CoHfS3 in R-3 was studied in ML-r2SCAN+U, where its basal-plane hole effective mass equals 1.60 m_e.

Within ML-DFT (r2SCAN), Rb3Ir2H9 in P63/mmc is found to have a basal-plane hole effective mass of 37 m_e.